- tetragonal intermetallic Ti15Pt5Rh4 [I-4]: ML-PBEsol elastic shear modulus 58 GPa
- ZnNd2GeO6 [R3]: ML-r2SCAN static dielectric constant 21.9
- rhombohedral hafnium mercury nitride (Hf10Hg7N6) [R3m]: ML-PBEsol estimated E_gap 0.00 eV
- amorphous Mo40Te32Al28 oxide: ML-r2SCAN (remark: a learned potential made the glass) ε(0) 12.5